Values estimated by a neural network for known or invented materials

Ca(111) [Fm-3m] grown on MnAl(201) [P4/mmm] / ML-r2SCAN+rVV10 / shortest nearest-neighbor distance across the interface 2.9 Å
P63/mmc VP(10-10) on Pm-3m ScAl3(100) / ML-r2SCAN+rVV10 / shortest nearest-neighbor distance across the interface 2.4 Å
Na3OCl(100) [Pm-3m] grown on CsCl(110) [Pm-3m] / ML-r2SCAN+rVV10 / shortest nearest-neighbor distance across the interface 2.7 Å
I4/mmm Ca4P2O(001) on Pbcn V2C(010) / ML-r2SCAN+rVV10 / shortest nearest-neighbor distance across the interface 2.3 Å
Sc2Si2O7(010) [C2/m] grown on BaTiO3(100) [Amm2] / ML-r2SCAN+rVV10 / shortest nearest-neighbor distance across the interface 1.9 Å
KI(100) [Fm-3m] grown on AuBr(001) [P42/ncm] / ML-r2SCAN+rVV10 / shortest nearest-neighbor distance across the interface 3.6 Å
ScNi2(111) [Fd-3m] grown on CuAl2(110) [I4/mcm] / ML-r2SCAN+rVV10 / shortest nearest-neighbor distance across the interface 2.4 Å
InSe(0001) [P63/mmc] grown on LaN(100) [Fm-3m] / ML-r2SCAN+rVV10 / shortest nearest-neighbor distance across the interface 3.4 Å
P6/mmm YGa2(10-11) on F-43m InAs(110), fit 2 / ML-r2SCAN+rVV10 / shortest nearest-neighbor distance across the interface 2.5 Å
P63mc BeO(0001)A on Fm-3m ZrO2(111) / ML-r2SCAN+rVV10 / shortest nearest-neighbor distance across the interface 1.6 Å
Cu2CdSnTe4(001) [I-42m] grown on CsPbCl3(100) [Pm-3m] / ML-r2SCAN+rVV10 / shortest nearest-neighbor distance across the interface 2.4 Å
AlAs(110) [F-43m] grown on AlAsO4(01-12) [P3121] / ML-r2SCAN+rVV10 / shortest nearest-neighbor distance across the interface 1.7 Å
PrCd(110) [Pm-3m] grown on ZrO2(210) [Pca21] / ML-r2SCAN+rVV10 / shortest nearest-neighbor distance across the interface 2.4 Å
Ti3AlC(100) [Pm-3m] grown on PrCuS2(001) [P21/c] / ML-r2SCAN+rVV10 / shortest nearest-neighbor distance across the interface 2.3 Å
F-43m AlSb(110) on Fm-3m Xe(111) / ML-r2SCAN+rVV10 / shortest nearest-neighbor distance across the interface 3.9 Å
RuO2(100) [P42/mnm] grown on ZnSb2O6(101) [P42/mnm] / ML-r2SCAN+rVV10 / shortest nearest-neighbor distance across the interface 1.9 Å
Aea2 Si2CN4(100) on Fm-3m K2S(111), fit 3 / ML-r2SCAN+rVV10 / shortest nearest-neighbor distance across the interface 2.1 Å
Ca2SiO4(110) [Pnma] grown on SrO(100) [Fm-3m] / ML-r2SCAN+rVV10 / shortest nearest-neighbor distance across the interface 2.2 Å
P-3m1 TiSe2(0001) on P213 PtAl(100) / ML-r2SCAN+rVV10 / shortest nearest-neighbor distance across the interface 2.5 Å
Fm-3m ScSe(100) on Pmc21 AlGaN2(100) [wurtzite (11-20)], fit 2 / ML-r2SCAN+rVV10 / shortest nearest-neighbor distance across the interface 2.1 Å
Y2BiO2(101) [I4/mmm] grown on KLaTe2(11-20) [R-3m] / ML-r2SCAN+rVV10 / shortest nearest-neighbor distance across the interface 2.3 Å
Pbam Pb3O4(100) on F-43m SiC(110) / ML-r2SCAN+rVV10 / shortest nearest-neighbor distance across the interface 1.6 Å
TiN(100) [Fm-3m] grown on Rb2O(111) [Fm-3m] / ML-r2SCAN+rVV10 / shortest nearest-neighbor distance across the interface 3.2 Å
Ca(100) [Fm-3m] grown on In4Se3(010) [Pnnm] / ML-r2SCAN+rVV10 / shortest nearest-neighbor distance across the interface 2.8 Å
AuSn(10-11) [P63/mmc] grown on InSe(0001) [P63/mmc] / ML-r2SCAN+rVV10 / shortest nearest-neighbor distance across the interface 2.7 Å
SnO2(101) [P42/mnm] grown on RbLaSe2(10-14) [R-3m], coincidence cell 2 / ML-r2SCAN+rVV10 / shortest nearest-neighbor distance across the interface 2.4 Å
RbCl(100) [Fm-3m] grown on SiO2(10-11) [P3221], coincidence cell 2 / ML-r2SCAN+rVV10 / shortest nearest-neighbor distance across the interface 2.0 Å
BaO(100) [Fm-3m] grown on Ag2SiS3(001) [P21/c] / ML-r2SCAN+rVV10 / shortest nearest-neighbor distance across the interface 2.2 Å
R-3c AlF3(10-11) on P-4m2 AlInP2(112) [zincblende (110)] / ML-r2SCAN+rVV10 / shortest nearest-neighbor distance across the interface 1.8 Å
BaSe(100) [Fm-3m] grown on CaAgP(10-10) [P-62m] / ML-r2SCAN+rVV10 / shortest nearest-neighbor distance across the interface 2.8 Å
TaS2(0001) [P63/mmc] grown on WSe2(0001) [P63/mmc] / ML-r2SCAN+rVV10 / shortest nearest-neighbor distance across the interface 3.4 Å
Fm-3m Co(111) on R-3m MoB2(01-12) / ML-r2SCAN+rVV10 / shortest nearest-neighbor distance across the interface 2.0 Å